GaAs/Si₀.₀₆₂₅Ge₀.₈₇₅Sn₀.₀₆₂₅ interface on GaAs(001) by ML-HSE06 with spin–orbit coupling (remark: this method failed a lab check) -> valence band offset ΔEv (positive if lower in Si₀.₀₆₂₅Ge₀.₈₇₅Sn₀.₀₆₂₅) -0.66 eV
amorphous silicon-arsenic-antimony (63 at.% Si, 21 at.% As and 16 at.% Sb) by ML-r2SCAN+D3 (remark: a learned potential made the glass) -> E_form -0.18 eV per atom
Bi₂Se [P3̄m1] by ML-DFT-r2SCAN -> predicted VBM–CBM gap 0.00 eV
Sr3As4 [Fdd2] by ML-r2SCAN+rVV10 (remark: without LO-TO splitting) -> ω_max(Γ) 236 cm-1
BaAuSb [I41md], neutral Ba vacancy, Ba-rich by ML-DFT-r2SCAN -> defect formation enthalpy ΔHf 3.83 eV
β-Al₁.₂₅In₀.₂₅Ga₀.₅O₃/β-Al₀.₅In₀.₂₅Ga₁.₂₅O₃ interface on β-AlIn₀.₂₅Ga₀.₇₅O₃(010) by an ML model of a dielectric-dependent hybrid with spin–orbit coupling (remark: this method failed a lab check) -> valence band offset ΔEv (positive if lower in β-Al₀.₅In₀.₂₅Ga₁.₂₅O₃) -0.25 eV
tetragonal SmSF(001) with a tetragonal ZnSnAs₂(110) overlayer by ML-r2SCAN+rVV10 with HSE06 band edges (remark: 4f levels left out) -> valence band offset ΔEv (positive if lower in SmSF) 1.92 eV
Zn₂Mo₃O₈ [R3̄m] by ML-DFT-r2SCAN -> B0 178 GPa
PtY on amorphous Al2O3 with 7 O/nm² between them by ML-DFT-r2SCAN (remark: a learned potential made the glass; this method failed a lab check) -> Φm,eff 4.03 eV
crystalline OsTiN2 on amorphous SiO2 by ML-DFT-r2SCAN (remark: a learned potential made the glass; this method failed a lab check) -> Φm,eff 4.09 eV
Ta₆AlSi [Pm3̄], (2 0 1) facet by ML-DFT-r2SCAN -> work function φ 4.19 eV
V2CoOs [P4/mmm], (001) surface by ML-RPBE -> C adsorption energy (RPBE) 0.48 eV